| Crystal | Symmetry | Method | Free-carrier plasma frequency [eV] |
|---|---|---|---|
| Ta-Ir-Pt-Au compound Ta₁₁Ir₄Pt₃Au₇ | Pmna | ML-r2SCAN | 3.19 |
| titanium manganese tin selenide (Ti₂Mn₃Sn₂Se₃) | P4/mmm | ML-r2SCAN | 3.04 |
| Ba5P3 | C2/m | ML-r2SCAN+rVV10 | 0.49 |
| AlAu₅Ba₆CoTi | P4/mmm | ML-r2SCAN | 2.62 |
| nickel titanium nitride (NiTi₅N₆) | C2/m | ML-r2SCAN | 3.14 |
| Ir-Pd compound Ir₃Pd | R-3m | ML-r2SCAN | 7.88 |
| Al₅GeNbPd₄ | P4/nmm | ML-r2SCAN | 4.47 |
| Y3Co2Zn | P4/mmm | ML-r2SCAN | 3.36 |
| CoIn2TeO8 | Cmmm | ML-r2SCAN+U | 1.21 |
| strontium germanide (SrGe₃) | Pmmn | ML-r2SCAN | 5.15 |
| BaNiIrAs2 | I-4m2 | ML-r2SCAN | 3.92 |
| SnF | P4/nmm | ML-r2SCAN+rVV10 | 4.32 |